Estimated by a model fitted to DFT

{"formula": "bulk hexagonal BN", "case": "Ga_B substitutional defect with Na occupying one B site as its nearest neighbour", "xc": "ML-predicted HSE06", "binding energy for Ga_B(0) + Na_B(0) + h⁺ → Ga_B–Na_B(+1) [eV]": 1.24}
{"formula": "wurtzite GaN", "case": "nearest-neighbor pair of substitutional Sb on the Ga sublattice and In substituting for Ga", "xc": "surrogate HSE06", "binding energy (positive if they attract) (In_Ga(0) + Sb_Ga(+2) → In_Ga–Sb_Ga(+2)) [eV]": -0.01}
{"formula": "4H-SiC", "case": "pair made of vanadium on the silicon site and sulfur on the silicon site", "xc": "ML-HSE06", "binding energy of the complex for neutral defects (energy released on pairing) [eV]": 1.29}
{"formula": "β-Ga2O3", "sg": "C2/m", "case": "nearest-neighbour configuration of C occupying one O site and O at an interstitial site", "xc": "ML-HSE06", "fixed-charge binding energy for C_O(+4) + O_i(0) → C_O–O_i(+4) [eV]": 2.53}
{"formula": "beta-Si3N4", "sg": "P63/m", "case": "P replacing a N atom paired with an O_i interstitial", "xc": "estimated HSE06", "fixed-charge binding energy for P_N(+2) + O_i(+1) → P_N–O_i(+3) [eV]": 3.49}
{"formula": "α-quartz SiO2", "case": "Te on O's site next to interstitial Li", "xc": "ML-estimated HSE06", "binding energy (positive if they attract) (Fermi level at the conduction band's bottom) [eV]": 1.42}
{"formula": "SiGe, ordered as zinc blende (the real alloy is random)", "case": "interstitial Fe atom immediately neighbouring one P atom in place of a host Si atom", "xc": "ML-HSE06", "binding energy (Fermi level at mid-gap) [eV]": 0.03}
{"formula": "crystalline InGaZnO4, with Ga and Zn ordered in rows", "case": "Nb-on-Zn substitution with a single Nb atom replacing Ga as its nearest neighbour", "xc": "ML-HSE06", "complex binding energy, Nb_Ga(+2) + Nb_Zn(+1) → Nb_Ga–Nb_Zn(+3) [eV]": -0.33}
{"formula": "diamond cubic Si", "sg": "Fd-3m", "case": "K_i interstitial beside Pt on the Si site", "xc": "ML-predicted HSE06", "stabilization energy of the pair in Pt_Si(-1) + K_i(+1) + e⁻ → Pt_Si–K_i(-1) [eV]": 0.81}
{"formula": "monoclinic ZrO2", "case": "As atom occupying an O site paired with Sb on the Zr site", "xc": "estimated HSE06", "complex binding energy for total charge -2 [eV]": 0.29}
{"formula": "corundum (Al2O3)", "case": "complex of a Li_Al substitution and a C_i interstitial", "xc": "ML-predicted HSE06", "Fermi-level-dependent binding energy at mid-gap [eV]": 1.59}
{"formula": "CuAu-type InGaAs2", "case": "tin substituting for indium paired with a Cr_i interstitial, an ordered alloy", "xc": "ML-HSE06", "binding energy (positive if they attract) (Sn_In(+1) + Cr_i(+1) → Sn_In–Cr_i(+2)) [eV]": -0.29}